Estimates for ideal, clean interfaces

formula  functional  remark  work of separation [J/m²]
CoPt(001) grown on Hf(0001)  ML-predicted r2SCAN+rVV10  -  5.8
Os(0001) on ScB2(10−11) (aluminium diboride structure)  ML-predicted r2SCAN+rVV10  this method has passed no lab check, and failed one on pairs that react  4.05
HgIn(11-20) grown on In(110)  ML-predicted r2SCAN+rVV10  -  1.02
Fm-3m NiSi2(111) on Pnma Cr3C2(001)  ML-predicted r2SCAN+rVV10  -  3.47
Au(100) grown on HfB2(10-11)  ML-predicted r2SCAN+rVV10  -  3.05
P63/mmc TlInS2(0001) on R-3m SrUO4(01-12)  ML-predicted r2SCAN+rVV10  -  0.3
KCuO2(110) grown on 4H SiC(0001)A  ML-predicted r2SCAN+rVV10  -  3.11
Cd(10-11) grown on Rb2P3(111)  ML-predicted r2SCAN+rVV10  this method failed a lab check: work of separation  0.53
YH2(111) grown on Hf2S(10-10)  ML-predicted r2SCAN+rVV10  -  1.5
ZrTe(11-20) grown on Mo(100)  ML-predicted r2SCAN+rVV10  -  3.13
In(110) grown on V(110)  ML-predicted r2SCAN+rVV10  -  2.7
P6/mmm SrPd5(10-10) on F-43m ZnSe(100)  ML-predicted r2SCAN+rVV10  this method failed a lab check: work of separation  1.66
Ta4N5(001) grown on LaPb3(100)  ML-predicted r2SCAN+rVV10  -  2.06
GaAs(100) grown on ZnAl2Se4(100)  ML-predicted r2SCAN+rVV10  -  1.25
PtSi(100) grown on Sr3P4(110)  ML-predicted r2SCAN+rVV10  this method failed a lab check: work of separation  1.72
Pnma Mg2SiO4(101) on R-3 CaSnO3(01-12)  ML-predicted r2SCAN+rVV10  -  2.29